All values below are estimates from a machine-learned model of what the named method would give, not calculations or measurements. Some random noise has been added.

In the ML-estimated r2SCAN description of NiAl(110) bonded to CuAl2-structured Ni₂B(112) with Cl at an areal density of 7.1 nm^-2 in between (remark: not checked against measurements), the interfacial work of separation (both surfaces relaxed, impurity retained by the one that binds it more strongly) is 0.28 J m-2.
Estimated interfacial segregation energy for Ge substituting for Si located at the Si(100)/Ba boundary (remark: an idealized interface) (ML-estimated r2SCAN): about -0.4 eV.
The entry for a defect pair of a vanadium interstitial defect and a vanadium interstitial defect in α-Ge records the ML-estimated HSE06 complex binding energy (energy cost of separating the pair) for neutral defects as 1.9 eV.
Entry for the As-Pd pair (As_O–Pd_i) in hexagonal lanthanum sesquioxide: ML-estimated HSE06 pair binding energy (energy cost of separating the pair) for neutral defects = 3.2 eV.
In the case of a substitutional B atom at the plane of contact between EuSi₂ (ThSi2 type) and Ge(110) (remark: an idealized interface), the best-site segregation energy from ML-estimated r2SCAN is about -0.64 eV.
The ML-estimated r2SCAN+rVV10 prediction for the relaxed adhesion energy (work per area to split the interface, minimized over which surface keeps the impurity) of the interface between In(101) and TiO2-terminated cubic perovskite-structured SrTiO₃(001) containing 4.0 atoms/nm² of N (remark: this method failed a lab check: a work of adhesion's change between two substrates) is about 1.1 J m-2.
Method: ML-estimated r2SCAN; property: relaxed work of adhesion; structure: Rh(111)/fluorite-structured ThO₂(111) with H at 1/3 monolayer coverage between film and substrate (remark: not checked against measurements); value: 1.0 J m-2.
Property: Eb (neutral defects, positive if bound); system: the Mo–Se complex (Mo(i)–Se(O)) in antiferrodistortive strontium titanate; ML-estimated HSE06 value: 0.6 eV.
In the case of an Al interstitial adjacent to a F interstitial in tetragonal ZrSiO4 (No. 141), the E_bind (positive = bound) for neutral defects from ML-estimated HSE06 is about 6.1 eV.
The ML-estimated r2SCAN value of the segregation energy for an extra Al atom between lattice sites at the W₅Si₃ (W5Si3 type)/Si(111) interface (remark: an idealized interface) is -2.56 eV.
If you need the relaxed interfacial work of separation for bixbyite-structured Sc₂O₃(110) coated with Ca(111), with B at an areal density of 5.9 nm^-2 at the boundary (remark: this method failed a lab check: a work of adhesion's change between two substrates), ML-estimated r2SCAN+rVV10 gives 1.2 J m-2.
Our ML-estimated r2SCAN estimate of the segregation energy (final minus initial energy as the dopant leaves the semiconductor interior for the best interface site) for Co at an interstitial site where amorphous SiO₁.₂₂N₀.₅₂ meets SiGe(100) (remark: an idealized interface; a learned potential made the glass) is -0.38 eV.
Going by ML-estimated r2SCAN, the segregation energy for interstitial Au at the boundary between Si(111) and a film of V₃Pd (remark: an idealized interface) should be about -3.25 eV.
